Read every value below as a machine-learned estimate of what the stated method would give, not as a calculation or measurement. Some random noise has been added.

Entry for Ru_{Si}-Cu_{Ge} in zinc-blende Si0.5Ge0.5 (ordered alloy): surrogate HSE binding energy (positive if they attract) (between neutral defects) = 0.7 eV.
The trap binding energy (last interstitial only, all species neutral, positive if trapped) obtained with surrogate HSE for a single B4V defect in germanium (Ge) with an interstitial sodium atom attached is 3.0 eV.
Going by surrogate HSE, the binding energy (positive if they attract) (between neutral defects) for Au on Si's site next to Be on Si's site in diamond cubic Si (Fd-3m) should be 0.9 eV.
Note that the surrogate HSE total neutral-cluster binding energy for a monovacancy with one Al and two N substituted in its first shell in Si is 6.3 eV.
Surrogate HSE predicts the total vacancy-dopant binding energy for a dopant-vacancy complex of composition InTe3V in diamond-cubic germanium (remark: all defects neutral) to be 7.5 eV.
The table lists the surrogate HSE stepwise interstitial binding energy for scandium at an interstitial site attached to a dopant-vacancy complex of composition GeV in Si-I (remark: all defects neutral) as about 3.09 eV.
For Zr on Si's site next to interstitial vanadium in diamond cubic Si (Fd-3m), surrogate HSE gives the binding energy (positive if they attract) (between neutral defects) as 1.8 eV.
What does surrogate HSE give for the complex binding energy (energy cost of separating the pair) for neutral defects of substitutional tellurium neighboring interstitial cobalt in diamond-cubic Ge? about 0.8 eV.
For the defect in diamond-cubic Ge (Fd-3m) made by adding an interstitial fluorine atom to a vacant site bordered by two Si in substitutional positions, the sequential binding energy (energy with which the preformed neutral cluster holds one further neutral interstitial) at the surrogate HSE level of theory is 2.59 eV.
